Surrogate-model predictions

surrogate r2SCAN+rVV10 gives P63/mmc Cd(10-10) on 6H SiC(0001)B (remark: this method failed a lab check: work of separation) a work of separation of 2.32 J/m².
surrogate r2SCAN+rVV10 predicts that Cu2CdSnTe4 (103) (I-42m) covered by TaC (100) (Fm-3m) (remark: this method failed a lab check: work of separation) has a work of separation of 0.89 J/m².
surrogate r2SCAN+rVV10 gives P63/mmc C(0001) on P6222 NbGe2(0001) a work of separation of 0.55 J/m².
surrogate r2SCAN+rVV10 predicts that Fm-3m Cu(110) on P42/mnm MgH2(110) (remark: this method failed a lab check: work of separation) has a work of separation of 1.48 J/m².
surrogate r2SCAN+rVV10 predicts that CoAl (110) (Pm-3m) covered by LaSn3 (110) (Pm-3m) has a work of separation of 2.31 J/m².
surrogate r2SCAN+rVV10 gives As2Te3 (100) (C2/m) covered by NbPd3 (001) (I4/mmm) (remark: this method failed a lab check: work of separation) a work of separation of 2.95 J/m².
surrogate r2SCAN+rVV10 gives I4/mmm Ba2ZnN2(101) on Fm-3m Na2S(111) a work of separation of 0.63 J/m².
surrogate r2SCAN+rVV10 predicts that OsP2 (010) (Pnnm) covered by Ti8C5 (01-15) (R-3m) (remark: this method failed a lab check: work of separation) has a work of separation of 3.27 J/m².
surrogate r2SCAN+rVV10 gives P21/c LaVO4(010) on I-42d MgSiAs2(110) a work of separation of 1.06 J/m².
surrogate r2SCAN+rVV10 gives YPd3 (111) (Pm-3m) covered by Ca (111) (Fm-3m) a work of separation of 2.26 J/m².
surrogate r2SCAN+rVV10 gives Cu2ZnGeSe4 (001) (I-42m) covered by Y2MoO6 (100) (C2/c) a work of separation of 0.58 J/m².
surrogate r2SCAN+rVV10 gives Hf5Te4 (110) (I4/m) covered by ScAs (100) (Fm-3m) a work of separation of 1.08 J/m².